{"compound": "Ga₂In₃Ca₃Ba₃", "space_group": "#123", "method": "ML-r2SCAN", "Ranganathan–Ostoja-Starzewski anisotropy index": 0.88}